ML estimates for possibly hypothetical materials (not simulated directly):

Sc3Pt6Zn2 (Im-3m) / ML-r2SCAN / spectral reflectance R(λ) at 550 nm: 56 %